# Predictions of a model fitted to DFT for materials that may not exist (not calculations)

SnAg5 (Amm2) by ML-r²SCAN => V/N 18.3 Å^3/atom
InCs5Se4 (Pbca) by ML-r2SCAN+rVV10 => V/N 41.9 Å^3/atom
LaSc2As6Pt9 (Ibam) by ML-r²SCAN => V/N 18.0 Å^3/atom
Pa2Fe3Co3BC (P21/m) by ML-r2SCAN+rVV10 => V/N 12.4 Å^3/atom